Crystal; Symmetry; Method; Result
RbHg2Br5; P21/m; ML-r2SCAN+rVV10; hole effective mass 2.5 m_0
tetragonal C22H30O6Ge2; No. 87; ML-r2SCAN+rVV10; hole effective mass 9 m_0
orthorhombic zinc zirconate; No. 63; ML-r2SCAN meta-GGA; hole effective mass 1.5 m_0
triclinic Li3GdB2As2O11; No. 1; ML-HSE06 with spin-orbit coupling where it matters, averaged at 300 K, over all directions; avg. m_h* at the HSE06 level 9 m_0
monoclinic MnYO2(NO3); No. 8; ML-r2SCAN+rVV10; hole effective mass 5 m_0
V2W2O9; Fdd2; ML-r2SCAN meta-GGA; hole effective mass 5 m_0
monoclinic Tl2PbCe2S6 (thallium lead cerium sulfide); No. 12; ML-r2SCAN+rVV10; hole effective mass 2.5 m_0
trigonal CsNaThBr6 (cesium sodium thorium bromide); No. 163; ML-r2SCAN+rVV10; hole effective mass 14 m_0
trigonal Al2VF9 (aluminum vanadium fluoride); No. 164; ML-r2SCAN+U; hole effective mass 18 m_0
triclinic H13C7Se12N4Cl5O3; No. 2; ML-r2SCAN+rVV10; hole effective mass 4 m_0
YAsN4; I-43m; ML-r2SCAN meta-GGA; hole effective mass 2.2 m_0
tetragonal K6Be3Cr6W4O36; No. 115; ML-r2SCAN+U; hole effective mass 16 m_0